Machine-learning estimates, not calculations

ML-predicted HSE06 run on monoclinic HfO2 [P21/c], single P atom replacing Hf next to the Y_Hf substitutional defect finished: charge-neutral pair binding energy = 4.37 eV
estimated HSE06 run on α-Al2O3, C on Al's site next to Sc on Al's site finished: binding energy, neutral complex from neutral partners = 0.61 eV
estimated HSE06 run on monoclinic ZrO2, substitutional W on the Zr site with Al at a site normally held by Zr as its nearest neighbour finished: binding energy associated with Al_Zr(-1) + W_Zr(-1) → Al_Zr–W_Zr(-2) = -0.07 eV
surrogate HSE06 run on cubic In2O3, Te on O's site next to a vacancy of In finished: binding energy of the +5 complex = 6.78 eV
surrogate HSE06 run on cubic BN, one Nb atom in place of a host B atom with the Be_i defect as its nearest neighbour finished: pair binding energy at total charge -1 = 2.53 eV
surrogate HSE06 run on wurtzite GaN, Ti on Ga's site next to interstitial K finished: binding energy (positive if they attract) (between neutral defects) = 0.21 eV
ML-HSE06 run on α-quartz SiO2, Sr occupying one Si site directly beside O substituting for Si finished: binding energy with pair and constituents neutral = 3.18 eV
ML-estimated HSE06 run on SiGe, ordered as zinc blende (the real alloy is random), O_Ge-Sn_Ge complex finished: complex binding energy, O_Ge(+1) + Sn_Ge(0) → O_Ge–Sn_Ge(+1) = 0.32 eV